Learned estimates of DFT results for possibly hypothetical materials (not first-principles results)

crystal; symmetry; system; functional; remark; (+/0) defect level above the top of the valence band [eV]
RuGa2; Fddd; Zr on Ga's site; ML-r2SCAN with HSE06 band edges; further charges may be stable; 0.5
Mg1 S4 Zn3; No. 121; Bi substituting for Zn (BiZn); ML-r2SCAN with HSE06 band edges; further charges may be stable; 2.5
C8H18N4O3; C2/c; interstitial O; ML-DFT-HSE06; further charges may be stable; 0.6
Ge3 Rh2 Se3; No. 148; I substituting for Se (ISe); ML-r2SCAN with HSE06 band edges; further charges may be stable; 1.0
B4 Ba2 O11 Sc2; No. 15; N substituting for O (NO); ML-r2SCAN with HSE06 band edges; further charges may be stable; 0.6
Ba3Sn2; P43212; In on Sn's site; ML-DD-RSH-CAM; further charges may be stable; 0.2
CaSnO3; Pnma; interstitial H; ML-DD-RSH-CAM; further charges may be stable; 5.5
Mg1 P2 Sr1 Zn1; No. 156; S substituting for P (SP); ML-r2SCAN+rVV10 with HSE06 band edges; further charges may be stable; 1.6